Learned estimates of DFT results for possibly hypothetical materials (not simulated directly):

According to ML-r2SCAN with HSE06 band edges, Cu on Ba's site in Ba3PN (space group Pnma) (remark: further charges may be stable) has a transition level ε(0/-) measured from the VBM of 0.4 eV.

At the ML-r2SCAN with HSE06 band edges level, the point defect Al_C in tetragonal Al2BeC2 (space group P-4m2) (remark: further charges may be stable) shows a transition level ε(0/-) measured from the VBM of 1.2 eV.

According to ML-r2SCAN+rVV10 with HSE06 band edges, the point defect Cl_S in tetragonal barium trisulfide (BaS3) (space group P-42_1m) (remark: further charges may be stable) has a transition level ε(0/-) measured from the VBM of 1.1 eV.

According to ML-r2SCAN with HSE06 band edges, Sr on Ge's site in Sr2Ge2As3P (space group I41/acd) (remark: further charges may be stable) has a transition level ε(0/-) measured from the VBM of 0.3 eV.